| Formula | Space group | Method | Birefringence at long wavelengths |
|---|---|---|---|
| Ba₉Na₃Li₆Nb₅O₂₅ | P2₁/c | ML-r²SCAN shifted to the HSE06 gap | 0.068 |
| CsInSnF₆ | P312 | ML-r²SCAN+rVV10 shifted to the HSE06 gap | 0.029 |
| CdInGaO₄ | Cmcm | ML-r²SCAN shifted to the HSE06 gap | 0.047 |
| C₄H₅TeSb₂O₃ | P2₁/c | ML-r²SCAN+rVV10 shifted to the HSE06 gap | 0.253 |
| Ba₂CaTiPtF₁₂ | Imma | ML-r²SCAN+U shifted to the HSE06 gap | 0.040 |
| ordered LaAl₀.₅Ga₀.₅O₃ | P2₁/c | ML-r²SCAN+U shifted to the HSE06 gap | 0.0171 |
| Ba9Be6Si3Sb4S27 | R3m | ML-r²SCAN+rVV10 shifted to the HSE06 gap | 0.055 |
| CsPdCoF₆ | P312 | ML-r²SCAN shifted to the HSE06 gap | 0.050 |
| NaCaAlTeO₆ | P312 | ML-r²SCAN+rVV10 shifted to the HSE06 gap | 0.041 |
| Ag₅BiSe₄ | Pmmn | ML-r²SCAN+rVV10 shifted to the HSE06 gap | 0.39 |
| Ba₅As₂O₂ | P6₅22 | ML-r²SCAN+rVV10 shifted to the HSE06 gap | 0.082 |
| Rb₃YTm₂As₄S₉ | C2/m | ML-r²SCAN+rVV10 shifted to the HSE06 gap | 0.262 |
| YMnSbO6 | Cc | ML-r²SCAN+U shifted to the HSE06 gap | 0.107 |
| Si₃H₃F₃N₄ | P2₁/c | ML-r²SCAN+rVV10 shifted to the HSE06 gap | 0.072 |
| Tl₃La₂BiS₆ | C2/m | ML-r²SCAN+rVV10 shifted to the HSE06 gap | 0.0239 |
| Ba₃PtNb₄O₁₅ | P4bm | ML-r²SCAN shifted to the HSE06 gap | 0.058 |
| K₃Na₂IO₆ | C2/m | ML-r²SCAN shifted to the HSE06 gap | 0.0161 |
| CoP₅O₁₅ | Pc | ML-r²SCAN+U+rVV10 shifted to the HSE06 gap | 0.28 |
| Ba₂CaB₆O₁₂ | C2/c | ML-r²SCAN shifted to the HSE06 gap | 0.080 |
| CoFeTa2O7 | P1 | ML-r²SCAN+U shifted to the HSE06 gap | 0.075 |
| Rb₂(SH)I | P2₁/m | ML-r²SCAN+rVV10 shifted to the HSE06 gap | 0.0193 |
| Ca2SrI6 | P-62m | ML-r²SCAN shifted to the HSE06 gap with spin–orbit coupling | 0.035 |
| K₂SeO₂I₄ | C2/m | ML-r²SCAN shifted to the HSE06 gap with spin–orbit coupling | 0.95 |
| Sr4FeN4 | Pna21 | ML-r²SCAN shifted to the HSE06 gap | 0.158 |